Crystal & Theory & Remark & Effective work function [eV] \\
\hline
ZrO$_{2}$–Cu$_{3}$Co interface & ML-r2SCAN meta-GGA & a learned potential made the glass; this method failed a lab check & 4.14 \\
SiO$_{2}$–InNi interface & ML-r2SCAN meta-GGA & a learned potential made the glass; this method failed a lab check & 4.08 \\
HfO$_{2}$–crystalline NbTc interface, with 2 interfacial O atoms per nm² & ML-r2SCAN meta-GGA & a learned potential made the glass; this method failed a lab check & 4.05 \\
HfO$_{2}$–crystalline NbZrC$_{2}$ interface & ML-r2SCAN meta-GGA & a learned potential made the glass; this method failed a lab check & 4.05 \\
HfO$_{2}$–crystalline TaZrN$_{2}$ interface, with 7 interfacial O atoms per nm² & ML-r2SCAN meta-GGA & a learned potential made the glass; this method failed a lab check & 4.37 \\
AlZr on amorphous ZrO2 with 4.5 O/nm² between them & ML-r2SCAN meta-GGA & a learned potential made the glass; this method failed a lab check & 3.65 \\
crystalline Ti3ZrC4 on amorphous ZrO2 with 4.5 O/nm² between them & ML-r2SCAN meta-GGA & a learned potential made the glass; this method failed a lab check & 3.56 \\
ZrO$_{2}$–crystalline Nb$_{3}$VN$_{4}$ interface & ML-r2SCAN meta-GGA & a learned potential made the glass; this method failed a lab check & 3.67 \\
Ru3Rh on amorphous Al2O3 & ML-r2SCAN meta-GGA & a learned potential made the glass; this method failed a lab check & 4.60 \\
Ni3Ti on amorphous Al2O3 & ML-r2SCAN meta-GGA & a learned potential made the glass; this method failed a lab check & 4.22 \\
HfO$_{2}$–AuZr interface, with 2 interfacial O atoms per nm² & ML-r2SCAN meta-GGA & a learned potential made the glass; this method failed a lab check & 3.70 \\
SnZr on amorphous HfO2 & ML-r2SCAN meta-GGA & a learned potential made the glass; this method failed a lab check & 3.67 \\
largely disordered Zr3Ca on amorphous ZrO2 with 2 O/nm² between them & ML-r2SCAN meta-GGA & a learned potential made the glass; this method failed a lab check & 3.48 \\
ZrO$_{2}$–crystalline BiV interface, with 4.5 interfacial O atoms per nm² & ML-r2SCAN meta-GGA & a learned potential made the glass; this method failed a lab check & 4.23 \\
Al$_{2}$O$_{3}$–AlPd interface & ML-r2SCAN meta-GGA & a learned potential made the glass; this method failed a lab check & 4.18 \\
SiO$_{2}$–Ni$_{3}$Ti interface & ML-r2SCAN meta-GGA & a learned potential made the glass; this method failed a lab check & 4.19 \\
SiO$_{2}$–Ti$_{3}$Ru interface & ML-r2SCAN meta-GGA & a learned potential made the glass; this method failed a lab check & 3.75 \\
HfSiO$_{4}$–MoSi interface, with 7 interfacial O atoms per nm² & ML-r2SCAN meta-GGA & a learned potential made the glass; this method failed a lab check & 4.84 \\
HfSiO$_{4}$–Nb$_{3}$Ti interface, with 7 interfacial O atoms per nm² & ML-r2SCAN meta-GGA & a learned potential made the glass; this method failed a lab check & 4.29 \\
Al$_{2}$O$_{3}$–PbPt interface & ML-r2SCAN meta-GGA & a learned potential made the glass; this method failed a lab check & 4.16 \\
HfO$_{2}$–crystalline ZnRh interface & ML-r2SCAN meta-GGA & a learned potential made the glass; this method failed a lab check & 4.60 \\
HfO$_{2}$–largely disordered La$_{3}$Ir interface, with 4.5 interfacial O atoms per nm² & ML-r2SCAN meta-GGA & a learned potential made the glass; this method failed a lab check & 3.31 \\
SiO$_{2}$–crystalline Hf$_{3}$WN$_{4}$ interface & ML-r2SCAN meta-GGA & a learned potential made the glass; this method failed a lab check & 4.73 \\
HfO$_{2}$–crystalline Ta$_{3}$NbN$_{4}$ interface & ML-r2SCAN meta-GGA & a learned potential made the glass; this method failed a lab check & 4.62 \\